ML-r2SCAN meta-GGA predicts that a film of crystalline zinc on amorphous hafnium oxide (remark: a learned potential made the glass) has an ideal work of separation with unrelaxed surfaces of 0.65 J/m2. ML-r2SCAN meta-GGA gives Al3Ca on amorphous Al2O3 with 2 O/nm² between them (remark: a learned potential made the glass) an ideal work of separation with unrelaxed surfaces of 1.93 J/m2. ML-r2SCAN meta-GGA predicts that a film of crystalline WZrC₂ on amorphous hafnium oxide (remark: a learned potential made the glass) has an ideal work of separation with unrelaxed surfaces of 1.85 J/m2. ML-r2SCAN meta-GGA gives crystalline Pt3Fe on amorphous Al2O3 with 4.5 O/nm² between them (remark: a learned potential made the glass) an ideal work of separation with unrelaxed surfaces of 1.78 J/m2. ML-r2SCAN meta-GGA gives a film of V₃Y on amorphous alumina (remark: a learned potential made the glass) an ideal work of separation with unrelaxed surfaces of 3.27 J/m2. ML-r2SCAN meta-GGA gives a film of largely disordered CrHf on amorphous hafnium silicate, with 2 interfacial O atoms per nm² (remark: a learned potential made the glass) an ideal work of separation with unrelaxed surfaces of 2.94 J/m2. ML-r2SCAN meta-GGA predicts that a film of crystalline AuTc on amorphous zirconia, with 2 interfacial O atoms per nm² (remark: a learned potential made the glass) has an ideal work of separation with unrelaxed surfaces of 2.06 J/m2. ML-r2SCAN meta-GGA predicts that a film of crystalline niobium carbide on amorphous zirconia (remark: a learned potential made the glass) has an ideal work of separation with unrelaxed surfaces of 1.79 J/m2.